Estimated by a model fitted to DFT

According to ML-r2SCAN, vacancy-mediated As diffusion in TiO2 (P42/mnm) (rutile, on O's site, paired with a vacancy of O, charge +1) has a migration energy of 1.81 eV. At the ML-estimated HSE06 level, Re substituting for Hf beside substitutional In on the Hf sublattice in monoclinic HfO2 shows a binding energy (Fermi level at the conduction band's bottom) of -0.43 eV. At the surrogate HSE06 level, Li on Al's site next to Mn on Al's site in rhombohedral LaAlO3 (remark: shallow levels aren't counted) shows a transition level below conduction band (+1/0) of 4.6 eV. According to ML-HSE06, one S atom in place of a host O atom as a nearest neighbour of Ni substituting for Be in wurtzite BeO (remark: shallow levels aren't counted) has a thermodynamic charge transition level (-1/-2) from the valence band of 7.15 eV. At the ML-estimated HSE06 level, Sr(i) with charge +2 in ZnS (F-43m) (zinc-blende) shows a migration barrier of 1.14 eV. According to ML-HSE06, the nearest-neighbour pair of an extra H atom between lattice sites and one W atom in place of a host Al atom in alpha-Al2O3 (R-3c) (remark: shallow levels aren't counted) has a transition level above valence band (+4/+3) of 2.02 eV. According to ML-predicted HSE06, a single Mg atom replacing Si next to the S_C substitutional defect in 4H-SiC has a binding energy of the +1 complex of 1.86 eV. According to surrogate HSE06, the nearest-neighbour pair of Br at a site normally held by N and interstitial H in wurtzite AlN (P63mc) (remark: shallow levels aren't counted) has a transition level for +1/-1 relative to the VBM of 5.01 eV.